Machine-learning estimates, not calculations

Crystal	Functional	Remark	Work of separation [J/m²]
NiSi2(110) [Fm-3m] on ZrB12(110) [Fm-3m]	ML-estimated r2SCAN+rVV10	-	3.2
Ir(100) [Fm-3m] on CaUO4(01-12) [R-3m]	ML-estimated r2SCAN+rVV10	this method failed a lab check: work of separation	1.61
Ni3S2(10-11) [R32] on Si(100) [Fd-3m]	ML-estimated r2SCAN+rVV10	this method failed a lab check: work of separation	2.31
P42/mnm Bi2MgO6(100) on R-3c AlF3(01-12)	ML-estimated r2SCAN+rVV10	-	1.75